We used a machine-learned model to estimate what the named method would give for every value below; these are not calculations or measurements. Some random noise has been added.

ML-estimated DFT-r2SCAN predicts the relaxed separation work for Pb(111) on Nb-ended NbB$_2$(0001) (aluminium diboride type) with 2.7 atoms of C per square nanometre where the two meet (remark: not checked against measurements) to be 1.96 J/m².
With exchange and correlation described by ML-estimated r2SCAN+rVV10, the work of separation (relaxed separated slabs minus the joined interface, per unit area, with the impurity on its preferred side) for an overlayer of Al(001) on Al$_2$O$_3$(0001) (corundum structure) with a sheet density of 7.2e14 P atoms per cm² at the buried interface (remark: this method failed a lab check: a work of adhesion's change between two substrates) is 1.3 J/m².
ML-estimated DFT-HSE06 puts the binding energy (positive if they attract) (between neutral defects) for the silicon–chlorine complex (Si_Zr–Cl_O) in monoclinic zirconium dioxide (P2_1/c, #14) at 1.8 eV.
Our ML-estimated DFT-r2SCAN estimate of the work of separation (relaxed separated slabs minus the joined interface, per unit area, with the impurity on its preferred side) for an interface holding S at an areal density of 9.2 nm^-2 between Sb(0001) and Al$_2$O$_3$(100) (β-gallia structure) (remark: not checked against measurements) is about 0.2 J/m².
For a system consisting of the (Cr(i)–Co(Zn)) defect complex in zinc-blende ZnS (F-43m, no. 216), the ML-estimated DFT-HSE06 binding energy for neutral pair from neutral constituents (positive means attraction) is about 2.5 eV.
